The numbers that follow are not calculations or measurements: all are machine-learned estimates of what the specified method would give. Some random noise has been added.

The surrogate HSE06 result for the binding energy (neutral defects, isolated defects minus complex) of a B–Zn defect pair (B<sub>Ge</sub>–Zn<sub>Ge</sub>) in germanium (Ge) is 0.3 eV.
The table lists the surrogate HSE06 attachment energy (one extra neutral interstitial joining a neutral cluster, positive if bound) for interstitial B added to a vacancy with three Mg on neighbouring lattice sites in diamond cubic Si as 2.4 eV.
Here the relaxed film-substrate work of separation for the CuPd (110)/La2SiO5 (-101) interface with O at an areal density of 13.8 nm^-2 (remark: this method failed a lab check: a work of adhesion's change between two substrates) is given by surrogate r2SCAN+rVV10 as 1.4 J/m^2.
For an extra H atom between lattice sites at the junction of ScTaO4 and SiGe (001) (remark: an idealized interface; a learned potential made the glass), we find the surrogate r2SCAN dopant segregation energy to be -0.8 eV.
This section concerns the Al (111)/TiSi-terminated Ti5Si3 (0001) interface with 4.2 atoms/nm² of C (remark: not checked against measurements), whose impurity-modified work of separation in surrogate r2SCAN is 2.6 J/m^2.
Surrogate HSE06 predicts the pairing energy for neutral pair from neutral constituents (positive if bound) for the H$_\text{O}$–Nb$_\text{i}$ pair in zircon (ZrSiO$_4$) to be 1.87 eV.
Here the binding energy for neutral defects (isolated defects minus complex) for an interstitial Mn atom next to an Al atom occupying a Ge lattice site in zinc-blende Si0.5Ge0.5 (F-43m, ordered mixed crystal) is given by surrogate HSE06 as 1.4 eV.
The value we adopt for the surrogate r2SCAN dopant segregation energy of substitutional B on the Ge site located at the Ge (110)/Ni2Si boundary (remark: an idealized interface) is about -0.98 eV.
Property: interface segregation energy (referenced to the dopant inside the semiconductor, negative if the best interface site attracts it); system: one Li atom in an interstitial position at the Pd2As (relaxed from COD 9012381)/Si (001) interface (remark: an idealized interface); surrogate r2SCAN value: -1.25 eV.
If surrogate r2SCAN+rVV10 is used for the Pd (111)/Pt-terminated PtCoO2 (0001) interface after the addition of an amount of Mg equivalent to 0.29 ML (remark: this method has passed no lab check, and failed one on pairs that react), the resulting relaxed work of separation (cost per unit area of detaching the film, with the impurity on the more favourable face) is about 3.5 J/m^2.
Turning to Zn on Hf's site next to interstitial Ta in HfZrO4 (Pc, an ordered alloy), the surrogate HSE06 pairing energy (energy cost of separating the pair) for neutral defects amounts to about 7.1 eV.
If surrogate HSE06 is used for H_O–Vac_O in rutile stannic oxide (P42/mnm, No. 136), the resulting binding energy E_b for neutral defects (isolated defects minus complex) is about 1.2 eV.
As for the Al-Ni pair (Alᵢ–Ni_{Si}) in silicon-I, the pair binding energy (energy cost of separating the pair) for neutral defects with surrogate HSE06 comes out at 2.7 eV.
